Machine-learning estimates, not calculations

Within ML-r²SCAN+rVV10, P63/mmc Zr(0001) on Pm-3m Ti3InN(111) is found to have an interface separation energy of 3.69 J/m². rhombohedral RbIO3 (11-20) covered by monoclinic Hf2Te (001) was studied in ML-r²SCAN+rVV10 (remark: this method failed a lab check: work of separation), where its interface separation energy equals 1.76 J/m². trigonal CaMg2Bi2 (10-11) covered by orthorhombic Ca3VN3 (010) was studied in ML-r²SCAN+rVV10, where its interface separation energy equals 0.92 J/m². Within ML-r²SCAN+rVV10, hexagonal GaN (11-20) covered by cubic LaRh2 (110) (remark: this method failed a lab check: work of separation) is found to have an interface separation energy of 2.26 J/m².